Values estimated by a neural network for possibly hypothetical materials (not simulated directly).

crystal & symmetry & case & functional & remark & result \\
\hline
Zn2FeAl3 & Cmcm, no. 63 & - & ML-DFT (r2SCAN) & - & plasma frequency 3.18 eV \\
Nb6AuAl(1 1 1) surface & Pm-3, no. 200 & - & ML-DFT (r2SCAN) & - & electron work function 3.85 eV \\
Ni host with Br solute at T = 650 K & - & - & ML-DFT (r2SCAN) & - & Gibbs energy of GB segregation -1.26 eV \\
ScRh2Sn & Fm-3m & (110) surface & ML-DFT (r2SCAN) & - & DFT-r2SCAN adsorption energy of atomic hydrogen -0.76 eV \\
Ca8O5(0 0 1) surface & C2/m, no. 12 & - & ML-DFT (r2SCAN) & - & electron work function 3.31 eV \\
Na2Ga2SeS2 & C2/m, no. 12 & - & ML-DFT (r2SCAN) & - & hole effective mass 0.74 mₑ \\
Ca2NiF6 & P4/n, no. 85 & - & ML-DFT (r2SCAN) & - & CBM effective mass 28 mₑ \\
amorphous ZrO2–crystalline AlPb interface & - & - & ML-DFT (r2SCAN) & a learned potential made the glass & unrelaxed interfacial separation energy per unit area 1.34 J m-2 \\
CaInMoF6 & P-31c, no. 163 & - & ML-r2SCAN+U and HSE06 & - & high-frequency dielectric constant ε∞ 2.49 \\
a-Ti–La–Y–O (24.9 at.% Ti, 7.7 at.% La, 2.5 at.% Y and 65 at.% O) & - & - & ML-DFT (r2SCAN) & a learned potential made the glass & low-frequency dielectric constant 28.0 \\
C16H14 & P2_1, no. 4 & neutral carbon vacancy defect, C-rich chemical potentials & ML-DFT (r2SCAN) & - & ΔEf 0.20 eV \\
BPO4(1 1 2) surface & I-4, no. 82 & from the bulk band edges & ML-hybrid DFT (HSE06) & - & VBM depth below vacuum 11.59 eV \\
GaSb0.8125As0.1875/AlAs heterojunction, coherently strained to (001)-oriented GaAs & - & - & ML-HSE06 + SOC & this method failed a lab check & barrier height for electrons going from GaAs0.1875Sb0.8125 to AlAs -0.12 eV \\
CsSrCrH6 & F-43m, no. 216 & - & ML-DFT (r2SCAN) & - & heat of formation -0.41 eV atom⁻¹ \\
body-centered cubic Ta & - & isolated Mg solute atom & ML-DFT (r2SCAN) & - & dissolution energy from the elemental solute 1.17 eV \\
Cs2NaCo(CSb)6 & P21/c & (001) surface, from the bulk band edges & ML-DFT (r2SCAN) & - & VBM depth below vacuum 3.01 eV \\
Rb4HfSe4(1 0 1) surface & I-42m, no. 121 & - & ML-r2SCAN+rVV10 & - & surface energy γ 0.27 J m-2 \\
a-SiAsSbTeSe (atomic ratio Si:As:Sb:Te:Se = 17:35:11:30:7) & - & - & ML-hybrid DFT (HSE06) & a learned potential made the glass & predicted bandgap energy with band tails omitted 1.60 eV \\
CsNa2AlO3 & P-1, no. 2 & - & ML-hybrid DFT (HSE06) & - & predicted bandgap 4.69 eV \\
MgTi2O5(110) deposited on BaZnOS(010) & - & - & ML-r2SCAN+rVV10 & this method failed a lab check & work of separation (WoS) 0.62 J m-2 \\
amorphous Co67Si13B15W5 & - & - & ML-DFT (r2SCAN) & a learned potential made the glass & mass density 8.71 g/cm3 \\
Nb3SAt3Br4 & P3m1, no. 156 & - & ML-DD-r2SCANH with spin-orbit coupling & - & predicted bandgap 1.46 eV \\
ThSe(100)/AlF3(10-14) contact & - & - & ML-r2SCAN+rVV10 with HSE06 band edges & this method failed a lab check & n-type Schottky barrier height 2.25 eV \\
AsSiN3 & P-31m, no. 162 & - & ML-HSE06 + SOC & - & hole effective mass 0.87 mₑ \\